Estimates, from a fitted model

The ML-estimated bulk modulus of LiSc₀.₉₉Cr₀.₀₁SiO₄ is roughly 112 gigapascals.